Machine-learning estimates, not calculations

With ML-r²SCAN+rVV10, we obtain for RhTe(101̄1) grown on Pt(100) a work of separation of 2.75 J/m². With ML-r²SCAN+rVV10, we obtain for Pm-3m HfIr3(111) on P-62m Pd2Ge(11-21) a work of separation of 3.91 J/m². Calculations on BaAg₂(112) grown on IrO₂(100) with ML-r²SCAN+rVV10 yield a work of separation of 2.73 J/m². With ML-r²SCAN+rVV10, we obtain for P4/mmm CuAu(001) on P4/nmm CaHBr(001) (remark: this method failed a lab check: work of separation) a work of separation of 0.38 J/m². Calculations on Pnma PtSi(011) on Cmcm TaB(111) with ML-r²SCAN+rVV10 yield a work of separation of 3.46 J/m². With ML-r²SCAN+rVV10, we obtain for LaS(100) grown on Co₂MnAl(111) a work of separation of 2.18 J/m². With ML-r²SCAN+rVV10, we obtain for Ti-terminated Mn5Si3-type Ti₅Si₃(0001) covered by Pd(111) (remark: this method has passed no lab check, and failed one on pairs that react) a work of separation of 4.66 J/m². Calculations on Th(111) grown on MgO(100) with ML-r²SCAN+rVV10 (remark: this method failed a lab check: work of separation) yield a work of separation of 0.84 J/m². Calculations on RbLaO₂(101̄4) grown on LaLuO₃(100) with ML-r²SCAN+rVV10 yield a work of separation of 0.91 J/m². Calculations on β-W(111) grown on Cr₂AlC(0001) with ML-r²SCAN+rVV10 yield a work of separation of 5.53 J/m². With ML-r²SCAN+rVV10, we obtain for RbTbS₂(0001) grown on BiSe₂(101̄) a work of separation of 0.47 J/m². With ML-r²SCAN+rVV10, we obtain for GaSb(100) grown on ThOS(001) a work of separation of 0.4 J/m². Calculations on Nb₅N₆(0001) grown on MgO₂H₂(0001) with ML-r²SCAN+rVV10 (remark: this method failed a lab check: work of separation) yield a work of separation of 1.96 J/m². Calculations on PtSn₂(110) grown on MgF₂(110) with ML-r²SCAN+rVV10 (remark: this method failed a lab check: work of separation) yield a work of separation of 0.31 J/m². Calculations on Ti₂AlN(0001) grown on Ni₃B(010) with ML-r²SCAN+rVV10 yield a work of separation of 5.83 J/m². With ML-r²SCAN+rVV10, we obtain for Ti₂GaC(0001) grown on Ac₂O₃(011̄1) (remark: this method failed a lab check: work of separation) a work of separation of 1.7 J/m². With ML-r²SCAN+rVV10, we obtain for P21/c MoO2(10-1) on Pm-3m NbIr3(111) a work of separation of 2.79 J/m². With ML-r²SCAN+rVV10, we obtain for Tb(0001) grown on V₆Si₅(010) a work of separation of 3.54 J/m². With ML-r²SCAN+rVV10, we obtain for KMgF₃(100) grown on SrHCl(001) a work of separation of 0.54 J/m². Calculations on monoclinic HfO₂(101̄) grown on BaBr₂(100) with ML-r²SCAN+rVV10 yield a work of separation of 0.79 J/m². With ML-r²SCAN+rVV10, we obtain for La₂O₂Se(011̄1) grown on BAs(110) a work of separation of 0.79 J/m². Calculations on Rh(111) grown on CuAl₂(110) with ML-r²SCAN+rVV10 yield a work of separation of 4.77 J/m². With ML-r²SCAN+rVV10, we obtain for Pt₃Ge₂(001) grown on V(111) a work of separation of 4.11 J/m². Calculations on NiGe(101) grown on Pd₂B(010) with ML-r²SCAN+rVV10 yield a work of separation of 2.86 J/m². With ML-r²SCAN+rVV10, we obtain for Fm-3m ThSe(100) on Fm-3m Al(100) a work of separation of 1.43 J/m². With ML-r²SCAN+rVV10, we obtain for P63/mcm Hf5Ge3(10-10) on I4/mcm Cr5B3(101) a work of separation of 4.7 J/m². With ML-r²SCAN+rVV10, we obtain for Fm-3m Ni(111) on R-3m RbTmS2(10-11) (remark: this method failed a lab check: work of separation) a work of separation of 1.15 J/m². Calculations on PrMg(100) grown on SrNbO₃(010) with ML-r²SCAN+rVV10 yield a work of separation of 2.79 J/m². Calculations on P63/mmc V2GaC(10-10) on P4/mmm CoPt(100) with ML-r²SCAN+rVV10 yield a work of separation of 3.14 J/m². With ML-r²SCAN+rVV10, we obtain for BaCu₂S₂(001) grown on LaCuOSe(101) a work of separation of 1.43 J/m². With ML-r²SCAN+rVV10, we obtain for B-terminated CuAl2-type W₂B(001) covered by TiN(001) (remark: this method has passed no lab check, and failed one on pairs that react) a work of separation of 2.18 J/m². Calculations on Sb(0001) grown on Pd₅B₂(201) with ML-r²SCAN+rVV10 yield a work of separation of 1.71 J/m².